{"formula": "antimony(0001)/Sn-terminated calcium stannate (010) interface", "xc": "ML-r2SCAN+rVV10 with HSE06 band edges", "n-type barrier height [eV]": 1.4}
{"formula": "amorphous Al0.63Ga0.28Ti0.09O1.545", "xc": "ML-r2SCAN with HSE06's shift", "remark": "a learned potential made the glass; this method failed a lab check", "predicted Eg (Tauc) [eV]": 4.4}
{"formula": "Li2O2", "sg": "P-62m", "case": "Cl on O's site", "xc": "ML-r2SCAN with HSE06 band edges", "remark": "further charges may be stable", "(+1/0) donor level above the valence band [eV]": 1.1}
{"formula": "β-(AlxGa1−x)2O3 (x = 0.375)/β-(InxGa1−x)2O3 (x = 0.125), strained to β-Al0.5Ga1.5O3 (−201)", "xc": "an ML model of a dielectric-dependent hybrid + SOC", "remark": "this method failed a lab check", "conduction band step from β-Al0.75Ga1.25O3 to β-In0.25Ga1.75O3 [eV]": -0.7}
{"formula": "ReCu5Mg2O10", "sg": "Pnma", "xc": "ML-r2SCAN+U", "mh [m_e]": 5}
{"formula": "amorphous In26Ge8Se41Si25", "xc": "ML-r2SCAN+rVV10", "remark": "a learned potential made the glass", "formation energy [eV/atom]": -0.3}
{"formula": "single-layer hafnium diselenide contacted by molybdenum(110)", "xc": "ML-r2SCAN+rVV10 with HSE06 band edges", "remark": "this method failed a lab check", "n-type barrier height [eV]": 0.2}
{"formula": "TiMg6O8", "sg": "Fm-3m", "case": "Te_O", "xc": "ML-r2SCAN with HSE06 band edges", "remark": "further charges may be stable", "(+1/0) donor level above the valence band [eV]": 2.2}
{"formula": "YNF2", "sg": "Immm", "xc": "ML-r2SCANh", "remark": "without LO-TO splitting", "ω_max(Γ) [cm^-1]": 1788}
{"formula": "GaAs/ZnSe0.9375Te0.0625 on GaAs(110)", "xc": "ML-HSE06 + SOC", "remark": "this method failed a lab check", "conduction band step from GaAs to ZnSe0.9375Te0.0625 [eV]": 0.1}
{"formula": "GaTi4N2", "sg": "Cmcm", "xc": "ML-r2SCAN", "bulk modulus B [GPa]": 196}
{"formula": "amorphous Ge20S26Sb6Se48", "xc": "ML-r2SCAN+rVV10", "remark": "a learned potential made the glass", "formation energy [eV/atom]": -0.2}
{"formula": "Sn3FeTi12", "sg": "P4/mmm", "xc": "ML-r2SCAN", "enthalpy of formation [eV/atom]": -0.2}
{"formula": "Sc15Tm7Y3TeS18", "sg": "P-62m", "xc": "ML-r2SCAN+rVV10", "bulk modulus B [GPa]": 99}
{"formula": "RbAs4O6I", "sg": "P6/mmm", "xc": "ML-r2SCAN", "static k value": 10}
{"formula": "ordered K0.75Li0.25GaO2", "sg": "P21", "xc": "ML-r2SCAN", "average lattice thermal conductivity κL at 300 K without isotope scattering (Boltzmann transport equation, r2SCAN) [W/m·K]": 1.7}
{"formula": "Sn2TiN4", "sg": "P2/m", "xc": "ML-r2SCAN", "enthalpy of formation [eV/atom]": -0.4}
{"formula": "Nb3BiAgNa11O16", "sg": "Cm", "case": "(010) face", "xc": "ML-r2SCAN", "IP [eV]": 3.7}
{"formula": "VCoSi on InAlAs2(001)", "xc": "ML-r2SCAN with HSE06 band edges", "remark": "this method failed a lab check", "n-type barrier height [eV]": 0.6}
{"formula": "ordered Cd0.5Zn0.5S", "sg": "P-4m2", "case": "Cd_i, optimal growth conditions for forming the defect", "xc": "ML-r2SCAN with HSE06 band edges", "remark": "further charges may be stable", "formation energy (EF = Eg/2) [eV]": 1.7}
{"formula": "CuCd2BS4", "sg": "I-4", "case": "temperature: 300", "xc": "ML-r2SCAN", "average lattice thermal conductivity κL at 300 K without isotope scattering (Boltzmann transport equation, r2SCAN) [W/m·K]": 4}
{"formula": "Ga3ZnON3", "sg": "P1", "case": "H_i", "xc": "ML-HSE06", "remark": "further charges may be stable", "(+1/0) donor level above the valence band [eV]": 2.6}
{"formula": "sodium(110)/magnesium fluoride (101) interface", "xc": "ML-r2SCAN+rVV10 with HSE06 band edges", "n-type barrier height [eV]": 1.6}
{"formula": "Pd(111) on SiC(10−10) (4H structure)", "xc": "ML-r2SCAN+rVV10 with HSE06 band edges", "n-type barrier height [eV]": 1.9}